Predictions of a model fitted to DFT.

- Na5V2S2BrCl6 [C2/m]: ML-r²SCAN+rVV10 rigidity modulus 16 GPa
- RaSr8Sc2H2O11 [P-4]: ML-r2SCAN meta-GGA rigidity modulus 51 GPa